Estimated by a model fitted to DFT

Cu3Au(100)/orthorhombic cesium lead bromide (010) stack by ML-estimated r2SCAN+rVV10 (remark: this method failed a lab check: work of separation) => work of separation 0.89 J/m²
HoRh(100)/potassium hexachlorostannate (110) stack by ML-estimated r2SCAN+rVV10 (remark: this method failed a lab check: work of separation) => work of separation 1.97 J/m²
antimony triiodide (10-11)/Ba2ZnBi2(010) stack by ML-estimated r2SCAN+rVV10 => work of separation 0.52 J/m²
nickel monoaluminide (110) deposited on vanadium nitride (110) by ML-estimated r2SCAN+rVV10 (remark: this method has passed no lab check, and failed one on pairs that react) => work of separation 3.13 J/m²